crystal, symmetry, case, theory, result
MgPd6Sn (001), No. 123, -, ML-r2SCAN meta-GGA, DFT-r2SCAN OH adsorption energy 0.25 eV
S4Ta3 (10-10), No. 176, -, ML-RPBE, RPBE adsorption energy of O -2.59 eV
GePtZr (210), No. 62, -, ML-RPBE, RPBE adsorption energy of O -1.06 eV
Ag4Ni15Ta (115), No. 123, -, ML-r2SCAN meta-GGA, DFT-r2SCAN NH3 adsorption energy -1.16 eV
Mg4MnTe5, Immm, (010) surface, an ML model of the study of adsorption in HSE06 (starting from r2SCAN's structures), HSE06 adsorption energy of OH 0.42 eV
Sc6SiSe5, C2/m, (131) surface, ML-r2SCAN meta-GGA, DFT-r2SCAN H2O adsorption energy -0.79 eV
MnPd4Pt (001), No. 10, -, "ML-BEEF-vdW, on RPBE's structures", O adsorption energy (BEEF-vdW) 1.19 eV
ScPd2Au, P4/mmm, (312) surface, ML-r2SCAN meta-GGA, DFT-r2SCAN OH adsorption energy -1.46 eV
Co3FIn2 (10-10), No. 194, -, ML-RPBE, RPBE adsorption energy of H -0.18 eV
AuGeN (11-20), No. 186, -, an ML model of the study of adsorption in HSE06 (starting from r2SCAN's structures), E_ads(S) from HSE06 -0.01 eV
Ag13Ni3 (111), No. 221, -, ML-RPBE, RPBE-calculated adsorption energy E_ads for OH 0.32 eV
Nd28C2O41, P-1, (012) surface, ML-RPBE, RPBE adsorption energy of H 0.11 eV
Pd2Rh3 (0001), No. 166, -, ML-RPBE, RPBE-calculated adsorption energy E_ads for CO -1.17 eV
Y2NiPtC, P4/mmm, (103) surface, ML-RPBE, RPBE adsorption energy of O -1.86 eV
In3Sb (101), No. 136, -, ML-r2SCAN meta-GGA, DFT-r2SCAN OH adsorption energy -0.15 eV
BeN2Si (010), No. 26, -, ML-r2SCAN meta-GGA, DFT-r2SCAN OH adsorption energy 1.06 eV